Estimated by a model fitted to DFT

Pm-3m NbRh3(100) on Pm-3m TaIr3(111) | surrogate r2SCAN+rVV10 | work of separation 5.4 J/m²
NdCd(111) deposited on TaSi₂(101̄1) | surrogate r2SCAN+rVV10 | work of separation 2.8 J/m²
P6/mmm TaB2(10-11) on C2/m BaBiO3(010) | surrogate r2SCAN+rVV10 (remark: this method failed a lab check: work of separation) | work of separation 2.5 J/m²
Pt₂Si₃(0001) deposited on Ni₃S₂(101̄1) | surrogate r2SCAN+rVV10 | work of separation 1.6 J/m²
TaN(101̄1) (P6̄2m) deposited on ZnSnF₆(011̄2) | surrogate r2SCAN+rVV10 (remark: this method failed a lab check: work of separation) | work of separation 1.5 J/m²
VIr₃(100) deposited on Ta₃N₅(110) | surrogate r2SCAN+rVV10 (remark: this method failed a lab check: work of separation) | work of separation 3.4 J/m²
LaCu₂(101̄1) deposited on CoGa(110) | surrogate r2SCAN+rVV10 | work of separation 2.7 J/m²
Pt₃Si(111̄) deposited on trigonal GeO₂(101̄0) | surrogate r2SCAN+rVV10 (remark: this method failed a lab check: work of separation) | work of separation 2.7 J/m²
Pmmn CuTe(001) on F-43m GaP(110) | surrogate r2SCAN+rVV10 (remark: this method failed a lab check: work of separation) | work of separation 0.3 J/m²
tetragonal BaTiO₃(110) deposited on YNiSb(110) | surrogate r2SCAN+rVV10 | work of separation 1.7 J/m²
CoSn(101̄0) deposited on Ru(101̄0) | surrogate r2SCAN+rVV10 | work of separation 4.6 J/m²
R-3m PdCoO2(01-15) on P21/c HfO2(10-1) | surrogate r2SCAN+rVV10 (remark: this method failed a lab check: work of separation) | work of separation 1.7 J/m²
CoPt(001) deposited on LiBr(100) | surrogate r2SCAN+rVV10 (remark: this method failed a lab check: work of separation) | work of separation 0.8 J/m²
Ir₄Si₅(001) deposited on PtGe(011) | surrogate r2SCAN+rVV10 | work of separation 2.9 J/m²
Nb₃Au(100) deposited on Ca₃BN₃(110) | surrogate r2SCAN+rVV10 (remark: this method failed a lab check: work of separation) | work of separation 2.3 J/m²
CsS(010) deposited on Na₃P(101̄0) | surrogate r2SCAN+rVV10 | work of separation 0.3 J/m²